Properties predicted by machine learning:

* CuPd(110) on NaTaO3(001) (orthorhombic perovskite structure): ML-r²SCAN+rVV10 with HSE06 band edges n-type Schottky barrier 0.56 eV
* Cu(001) on top of LaGaO3(120) (orthorhombic perovskite type): ML-r²SCAN+rVV10 with HSE06 band edges n-type Schottky barrier 2.34 eV
* Co(0001) on GaN(10−10) (wurtzite structure): ML-r²SCAN+rVV10 with HSE06 band edges n-type Schottky barrier 1.33 eV
* Cu(001) on AlF3(01−12) (rhombohedral trifluoride structure): ML-r²SCAN+rVV10 with HSE06 band edges n-type Schottky barrier 1.95 eV
* In(101) on GeO2(100) (rutile structure): ML-r²SCAN+rVV10 with HSE06 band edges n-type Schottky barrier -0.34 eV
* Os(0001) on top of Y2SiO5(001) (X2 oxyorthosilicate type): ML-r²SCAN+rVV10 with HSE06 band edges n-type Schottky barrier 3.58 eV
* Zr(0001) on LaAlO3(10−14) (rhombohedral perovskite structure): ML-r²SCAN+rVV10 with HSE06 band edges n-type Schottky barrier 0.94 eV
* Au(001) on top of Sn-terminated CaSnO3(010) (orthorhombic perovskite type): ML-r²SCAN+rVV10 with HSE06 band edges n-type Schottky barrier 1.85 eV
* Ir(111) on top of ZnF2(110) (rutile type): ML-r²SCAN+rVV10 with HSE06 band edges n-type Schottky barrier 2.04 eV
* Pt(111) on top of Y2O3(110) (bixbyite type): ML-r²SCAN+rVV10 with HSE06 band edges n-type Schottky barrier 3.10 eV
* Pd(001) on top of K-terminated KMgF3(001) (cubic perovskite type): ML-r²SCAN+rVV10 with HSE06 band edges n-type Schottky barrier 5.69 eV
* Cr(110) on top of Ta3N5(110) (pseudobrookite type): ML-r²SCAN+rVV10 with HSE06 band edges n-type Schottky barrier 0.20 eV
* Ni(111) on top of NaCl(001) (rock salt type): ML-r²SCAN+rVV10 with HSE06 band edges n-type Schottky barrier 2.73 eV
* Ru(0001) on TeO2(100) (paratellurite structure): ML-r²SCAN+rVV10 with HSE06 band edges n-type Schottky barrier 2.05 eV
* Ba(110) on top of Ta2O5(111) (B-type pentoxide type): ML-r²SCAN+rVV10 with HSE06 band edges n-type Schottky barrier 0.42 eV
* Ir(111) on top of YTaO4(−111) (M′-fergusonite type): ML-r²SCAN+rVV10 with HSE06 band edges n-type Schottky barrier 2.41 eV
* Ir(111) on top of YOF(0001) (rhombohedral oxyfluoride type): ML-r²SCAN+rVV10 with HSE06 band edges n-type Schottky barrier 4.00 eV
* V(110) on top of Ta2O5(100) (B-type pentoxide type): ML-r²SCAN+rVV10 with HSE06 band edges n-type Schottky barrier 0.82 eV
* Zn(0001) on top of PbF2(110) (fluorite type): ML-r²SCAN+rVV10 with HSE06 band edges n-type Schottky barrier 2.15 eV
* Os(0001) on top of TiO2(101) (anatase structure): ML-r²SCAN+rVV10 with HSE06 band edges n-type Schottky barrier 0.32 eV
* Nb(110) on Li3PO4(110) (lithiophosphate structure): ML-r²SCAN+rVV10 with HSE06 band edges n-type Schottky barrier 3.61 eV
* Ag(111) on top of Li2SiO3(100) (lithium metasilicate type): ML-r²SCAN+rVV10 with HSE06 band edges n-type Schottky barrier 3.74 eV
* CuPd(110) on top of BaSO4(001) (baryte type): ML-r²SCAN+rVV10 with HSE06 band edges n-type Schottky barrier 4.41 eV
* Zr(0001) on top of LaScO3(001) (orthorhombic perovskite type): ML-r²SCAN+rVV10 with HSE06 band edges n-type Schottky barrier 1.30 eV